Estimates for ideal, clean interfaces

Formula, Theory, Remark, Interfacial work of separation [J/m^2]
Pm-3m SrTl(111) on P4/mmm PdHg(110), estimated r2SCAN+rVV10, -, 1.66
Pm-3m ErMg(100) on P63/mcm Ta5N6(10-10), estimated r2SCAN+rVV10, -, 4.69
cubic LaTe (100) covered by hexagonal Nb₂AlC (0001), estimated r2SCAN+rVV10, -, 2.11
bcc Ta (110) covered by hexagonal La (0001), estimated r2SCAN+rVV10, -, 2.85
chalcopyrite CuAlTe₂ (110) covered by skutterudite IrAs₃ (110), estimated r2SCAN+rVV10, -, 1.4
cubic Nb₃Ge (110) covered by cubic CoSi₂ (110), estimated r2SCAN+rVV10, -, 4.42
cubic La₂O₃ (110) covered by hexagonal Zr₅Si₃ (101̄0), estimated r2SCAN+rVV10, this method failed a lab check: work of separation, 1.84
Ta₃N₅ (011)–Zr (0001) interface, estimated r2SCAN+rVV10, this method failed its lab check, 3.14
NiSi (111)–Pb (111) interface, estimated r2SCAN+rVV10, "this method has passed no lab check, and failed one on pairs that react", 1.53
orthorhombic Ca₂Sn (001) covered by hexagonal YB₂ (101̄0), estimated r2SCAN+rVV10, this method failed a lab check: work of separation, 2.34
hexagonal AgCoO₂ (0001) covered by palmierite-type Ba₃P₂O₈ (0001), estimated r2SCAN+rVV10, -, 1.1
tetragonal SrO₂ (001) covered by cubic Si (100), estimated r2SCAN+rVV10, -, 2.86
CsCl-type PrHg (100) covered by cubic TbHg (110), estimated r2SCAN+rVV10, -, 2.4
rock-salt KF (100) covered by β-PbF₂ (111), estimated r2SCAN+rVV10, -, 0.43
Immm Nb3B4(001) on Pm-3m Ba3SnO(111), estimated r2SCAN+rVV10, -, 1.92
cubic K₂PtCl₆ (100) covered by cubic TiN (100), estimated r2SCAN+rVV10, this method failed a lab check: work of separation, 0.71